To the reader: each result here is what a machine-learned model estimates the named functional would give, not a calculation or measurement. Some random noise has been added.

The pair binding energy (neutral defects, isolated defects minus complex) for rhenium at a substitutional site adjacent to ruthenium at a substitutional site in diamond-cubic germanium, according to ML-estimated HSE06 hybrid DFT, is about 0.99 eV.
The ML-estimated HSE06 hybrid DFT number for the pairing energy (neutral defects, > 0 is attractive) of an Al interstitial defect adjacent to a Ta interstitial defect in zinc-blende Si0.5Ge0.5 (an ordered alloy) is about 0.85 eV.
If you need the binding energy E_b (positive means attraction) for neutral pair from neutral constituents for the (Sc_Ga–Cl_i) defect complex in cubic gallium arsenide, ML-estimated HSE06 hybrid DFT gives 1.2 eV.
[ML-estimated HSE06 hybrid DFT] The association energy (neutral defects, energy cost of separating the pair) for the phosphorus–chromium complex (P_Ga–Cr_Ga) in cubic GaAs is 0.76 eV.
Here the E_bind for neutral defects (positive means attraction) for the S_Si-Sb_Ge associate in zinc-blende Si₀.₅Ge₀.₅ (an ordered alloy) is given by ML-estimated HSE06 hybrid DFT as 1.0 eV.
In the case of Cr on Si's site next to interstitial Na in diamond cubic Si (Fd-3m), the E<sub>b</sub> (neutral pair from neutral constituents, energy released on pairing) from ML-estimated HSE06 hybrid DFT is about 2.25 eV.
For the complex formed by a Hf-for-Si substitution and an interstitial Sc atom ($\mathrm{Hf_{Si}}$–$\mathrm{Sc_{i}}$) in 4H-silicon carbide (P6$_3$mc), the binding energy (positive if they attract) (between neutral defects) expected from ML-estimated HSE06 hybrid DFT is 0.68 eV.
Next is an extra Sc atom between lattice sites added to the vacancy-centred In3V cluster in diamond cubic Si (Fd-3m), where ML-estimated HSE06 hybrid DFT puts the interstitial detachment energy (cost of moving the added interstitial far from the cluster, all species neutral) at 1.55 eV.
For reference, the ML-estimated HSE06 hybrid DFT binding energy (positive if they attract) (between neutral defects) for B_{i}–Au_{i} in theta-alumina is 2.2 eV.
